All results below come from a machine-learned surrogate that estimates what the named method would give; none is a calculation or measurement. Some random noise has been added.

The ML-predicted HSE binding energy for neutral defects (> 0 is attractive) for bromine substituting for silicon adjacent to carbon substituting for germanium in zinc blende SiGe (ordered alloy phase) is 1.40 eV.
Turning to Si on Ge's site next to interstitial Cu in diamond-cubic Ge (Fd-3m), the ML-predicted HSE binding energy (positive if they attract) (between neutral defects) amounts to 0.2 eV.
Density functional theory with ML-predicted r²SCAN puts the segregation energy (negative when the best interface site is more stable than a site inside the semiconductor) for one aluminum atom in place of a host Si atom at the interface of Si (111) with an overlayer of Os (remark: an idealized interface) at about -1.22 eV.
ML-predicted HSE binding energy of the complex (neutral defects, positive if bound) for the complex formed by Zn in an interstitial position and a vanadium-on-Ge substitution in zincblende Si₀.₅Ge₀.₅ (F4̄3m, alloy in an ordered configuration): about 1.72 eV.
For Y on Ga's site next to interstitial Mn in InGaZnO4 (P2/m, an ordered alloy), we find the ML-predicted HSE pair binding energy (neutral defects, positive = bound) to be 0.9 eV.
For a system consisting of the complex formed by substitutional Ta and substitutional Zr (Ta_Ge–Zr_Ge) in diamond-cubic Ge (Fd-3m, No. 227), the ML-predicted HSE Eb (positive means attraction) for neutral defects is about 2.28 eV.
With ML-predicted r²SCAN, the segregation energy (negative when the best interface site is more stable than a site inside the semiconductor) for substitutional nitrogen on the Ge site at the plane of contact between Be (hcp) and Ge (111) (remark: an idealized interface) is -1.8 eV.
